Machine-learning estimates, not calculations

ML-estimated HSE06 gives the nearest-neighbour pair of Si occupying one N site and Nb substituting for Si in beta-Si3N4 (P63/m) (remark: shallow levels aren't counted) a +2/+1 transition level relative to the CBM (downward) of 3.75 eV.

ML-estimated r2SCAN gives P interstitial carrying total charge -1 in Y2O3 (bixbyite) a migration barrier of 1.4 eV.

ML-estimated r2SCAN predicts that the Bi_Si–V_Si complex in CoSi2 (fluorite-type) has an activation energy for migration of 2.28 eV.

surrogate HSE06 gives the first-neighbour pair formed by a single Y atom replacing Mg and the Te_O substitutional defect in rock-salt MgO (remark: shallow levels aren't counted) a depth of the +4/+3 level below the CBM of 6.48 eV.

ML-HSE06 predicts that a complex of the Mg-on-Al substitution and Zr at a site normally held by La at nearest-neighbour separation in rhombohedral LaAlO3 (remark: shallow levels aren't counted) has a location of ε(+2/+1) above the valence band edge of 0.17 eV.

estimated HSE06 predicts that substitutional Ba on the In sublattice paired with a Ga atom occupying an In site in bixbyite In2O3 has a binding energy (positive if they attract) (Ba_In(0) + Ga_In(0) → Ba_In–Ga_In(0)) of 0.63 eV.

ML-estimated HSE06 gives the Cl_N-V_N pair in wurtzite GaN an energy gain upon Cl_N(0) + v_N(0) → Cl_N–v_N(0) of 1.27 eV.

surrogate HSE06 gives the Si_O substitutional defect and La occupying one Be site on neighbouring sites in wurtzite BeO (P63mc) a binding energy for E_F pinned at mid-gap of 2.3 eV.

ML-HSE06 predicts that a single Li atom replacing Hf and Lu occupying one Hf site on neighbouring sites in baddeleyite-type HfO2 has a binding energy of the neutral pair of 1.09 eV.

surrogate r2SCAN predicts that As_i, q = +1 in α-Al2O3 has a diffusion barrier of 2.17 eV.

surrogate HSE06 gives the V_Zn defect and one Sc atom in place of a host Zn atom on neighbouring sites in zinc-blende ZnS (F-43m) a binding energy evaluated at the conduction band's bottom of 0.67 eV.

estimated HSE06 gives the Ti_Ga-Li_i complex in zinc-blende GaAs (F-43m) (remark: shallow levels aren't counted) a transition level above valence band (+2/+1) of 0.34 eV.